Predictions of a model fitted to DFT for real and hypothetical materials.

With ML-DFT-r2SCAN, we obtain for IrMo deposited on a-ZrO<sub>2</sub> (remark: a learned potential made the glass) a work of separation W<sub>sep</sub> without relaxation of 2.97 J m-2. With ML-RPBE, we obtain for the (103) tetragonal Cr<sub>2</sub>B surface a work function φ of 4.36 eV. With an ML model of the study of adsorption in HSE06+D4 (starting from r2SCAN's structures), we obtain for the (112) AgYSb<sub>2</sub> surface in P4/nmm a HSE06-D4 adsorption energy of CO of -0.73 eV. Calculations on AuPd<sub>4</sub>Mn in C2/m with ML-DFT-r2SCAN yield a predicted bandgap of 0.00 eV. With ML-r2SCAN+rVV10, we obtain for amorphous Zr72Si28 oxynitride with 15% N (remark: a learned potential made the glass) a formation energy of -3.14 eV per atom. With ML-DFT-r2SCAN, we obtain for CrCo5Al6 in Cmmm an E<sub>f</sub> of -0.45 eV per atom. With ML-r2SCAN+U, we obtain for the (010) TaFeO<sub>4</sub> surface in Pmmn a surface energy of 0.72 J m-2. Calculations on AlGaAs (Al content 68.75%)/InAlP (In content 31.25%), coherently strained to (001)-oriented GaP with ML-HSE06 with spin–orbit coupling (remark: this method failed a lab check) yield a band offset VBM(Al<sub>0.6875</sub>Ga<sub>0.3125</sub>As) − VBM(In<sub>0.3125</sub>Al<sub>0.6875</sub>P) of 0.57 eV. With ML-HSE06 with spin–orbit coupling, we obtain for AlAsSb (Sb content 50%)/ZnSe, coherently strained to (001)-oriented InAs (remark: this method failed a lab check) a band offset CBM(ZnSe) − CBM(AlAs<sub>0.5</sub>Sb<sub>0.5</sub>) of -0.53 eV. With ML-r2SCAN+rVV10, we obtain for Ga<sub>2</sub>SrO<sub>4</sub> in I-42d an effective mass of electrons of 0.37 m_0. With ML-DFT-r2SCAN, we obtain for Ti2Ga2TcBi6Pd4 in Pm, No. 6 a plasma frequency of 2.62 eV. Calculations on the (131) Zr<sub>6</sub>ON<sub>5</sub> surface in C2/m with ML-DFT-r2SCAN yield a surface energy of 1.53 J m-2. Calculations on Sr2SnTe4 in P21/m with ML-r2SCAN+rVV10 yield an average lattice thermal conductivity κ<sub>L</sub> at 300 K without isotope scattering (Boltzmann transport equation, r2SCAN) of 0.51 W/(m K). With ML-DFT-r2SCAN, we obtain for Ca3Hf2O7 in Pnma (remark: without LO-TO splitting) an ω<sub>max</sub>(Γ) of 792 cm⁻¹. With an ML model of a dielectric-dependent hybrid with spin–orbit coupling, we obtain for PbSnO<sub>3</sub>/YScO<sub>3</sub>, coherently strained to (001)-oriented BaTiO<sub>3</sub> (remark: this method failed a lab check) a band offset CBM(YScO<sub>3</sub>) − CBM(PbSnO<sub>3</sub>) of 3.01 eV. Calculations on YGeO3 in Cc with ML-DFT-r2SCAN yield an effective mass of electrons of 1.48 m_0.